Properties predicted by machine learning for possibly hypothetical materials.

Calculations on Cu2AsSe2S (space group Cmc21) with ML-r2SCAN yield a reflectivity (650 nm) of 25 %.

With ML-r2SCAN, we obtain for Sc5TiCu6 (space group Immm) a reflectivity (650 nm) of 49 %.

With ML-r2SCAN, we obtain for Mn5GeB2 (space group I4/mcm) a reflectivity (650 nm) of 54 %.

With ML-r2SCAN, we obtain for Sr4CaAg2P3Pd4Ru4 (space group P4/mmm) a reflectivity (650 nm) of 49 %.

Calculations on Sr4In6Cu3Si6Au26 (space group P4/mmm) with ML-r2SCAN yield a reflectivity (650 nm) of 67 %.

Calculations on Sr2YZn3 (space group Cm) with ML-r2SCAN yield a reflectivity (650 nm) of 63 %.

With ML-r2SCAN, we obtain for CaThAgAl (space group P63mc) a reflectivity (650 nm) of 61 %.

With ML-r2SCAN+rVV10, we obtain for EuMgBi2 (space group I4/mmm) a reflectivity (650 nm) of 36 %.

Calculations on YZn5Fe4As3Rh6 (space group P3m1) with ML-r2SCAN yield a reflectivity (650 nm) of 55 %.

With ML-r2SCAN, we obtain for La21Mg14TiIn2 (space group R3) a reflectivity (650 nm) of 65 %.

With ML-r2SCAN, we obtain for Ca2GaZr (space group P21/m) a reflectivity (650 nm) of 54 %.

Calculations on Ge5SiTe4 (space group I4/mmm) with ML-r2SCAN+rVV10 yield a reflectivity (650 nm) of 80 %.

With ML-r2SCAN, we obtain for Ta5Rh (space group P4/mmm) a reflectivity (650 nm) of 64 %.

Calculations on Zr4AuInC2 (space group P-6m2) with ML-r2SCAN yield a reflectivity (650 nm) of 46 %.

Calculations on Ba2NaAlSn2 (space group Ibam) with ML-r2SCAN yield a reflectivity (650 nm) of 48 %.

Calculations on AgAuSb (space group F-43m) with ML-r2SCAN yield a reflectivity (650 nm) of 39 %.

Calculations on LaNiCuSi2 (space group P-6) with ML-r2SCAN yield a reflectivity (650 nm) of 45 %.

Calculations on Pd6TiSb (space group P-6m2) with ML-r2SCAN yield a reflectivity (650 nm) of 62 %.

With ML-r2SCAN+rVV10, we obtain for CoGaRu (space group P3m1) a reflectivity (650 nm) of 61 %.

Calculations on CuAu5Mo6 (space group Immm) with ML-r2SCAN yield a reflectivity (650 nm) of 62 %.

Calculations on La3RhAl3Si2 (space group P-62m) with ML-r2SCAN yield a reflectivity (650 nm) of 52 %.

Calculations on BaTi3Pd2 (space group Cmcm) with ML-r2SCAN yield a reflectivity (650 nm) of 55 %.

With ML-r2SCAN, we obtain for WRh2Pt (space group F-43m) a reflectivity (650 nm) of 61 %.

With ML-r2SCAN, we obtain for YInAl (space group Pnma) a reflectivity (650 nm) of 53 %.

Calculations on Y2PtTe (space group R-3m) with ML-r2SCAN+rVV10 yield a reflectivity (650 nm) of 26 %.

Calculations on Rh3Sn7 (space group Im-3m) with ML-r2SCAN yield a reflectivity (650 nm) of 57 %.

Calculations on LiCa2Cu10Pd (space group P-4m2) with ML-r2SCAN yield a reflectivity (650 nm) of 70 %.

Calculations on LaMg2YAu4 (space group R-3m) with ML-r2SCAN yield a reflectivity (650 nm) of 65 %.

With ML-r2SCAN, we obtain for Mg3ScIn2Fe2Au3 (space group Pmm2) a reflectivity (650 nm) of 60 %.

Calculations on LaRh2GaGe (space group P4/nmm) with ML-r2SCAN yield a reflectivity (650 nm) of 51 %.

With ML-r2SCAN, we obtain for Co2Ag7 (space group I4/mmm) a reflectivity (650 nm) of 75 %.

With ML-r2SCAN, we obtain for La2NiSn (space group Cmcm) a reflectivity (650 nm) of 50 %.